To the reader: each result here is what a machine-learned model estimates the named functional would give, not a calculation or measurement. Some random noise has been added.

Question: For Ir(111) deposited over 3.3 atoms of S per square nanometre on rutile-type OsO$_{2}$(110) (remark: this method has passed no lab check, and failed one on pairs that react), what is the relaxed separation work in ML-predicted r2SCAN+rVV10? Answer: about 1.53 J m-2.
Within the ML-predicted HSE06 hybrid DFT approximation, the total binding energy (energy released on assembling the neutral cluster from isolated neutral defects) for a dopant-vacancy complex of composition Ga2C2V in Si takes the value about 3.69 eV.
When Br on N's site next to interstitial H in h-BN (P63/mmc) is treated with ML-predicted HSE06 hybrid DFT, the Eb (isolated defects minus complex) for neutral defects is 2.8 eV.
The ML-predicted r2SCAN meta-GGA result for the solute segregation energy (energy with the dopant at its preferred interface site less that with it in the semiconductor) of a single Pt interstitial at the interface of Si(110) with an overlayer of NiSi$_{2}$ (remark: an idealized interface) is -1.6 eV.
System: Y(0001) on Mo-terminated CuAl2-type Mo$_{2}$B(001) with B at an areal density of 5.4 nm^-2 between them (remark: this method has passed no lab check, and failed one on pairs that react); functional: ML-predicted r2SCAN+rVV10; relaxed work of separation (impurity left on the energetically preferred surface): 3.9 J m-2.
Note on the YSi/SiGe(110) interface with the Sb_Si substitutional defect (remark: an idealized interface): best-site segregation energy (interface minus semiconductor interior) with ML-predicted r2SCAN meta-GGA is -0.8 eV.
Turning to the BeAu (relaxed from COD 1510595)/Si(111) heterointerface hosting In on a host lattice site (remark: an idealized interface), the ML-predicted r2SCAN meta-GGA bulk-to-interface segregation energy amounts to about -0.81 eV.
Density functional theory with ML-predicted HSE06 hybrid DFT puts the binding energy (positive if they attract) (between neutral defects) for an interstitial Al atom next to substitutional Bi in diamond cubic Si at 0.1 eV.
Result for a cluster of two Sn and one Ga substituted next to a vacancy in α-Ge (remark: all defects neutral), ML-predicted HSE06 hybrid DFT level, overall binding energy: 1.7 eV.
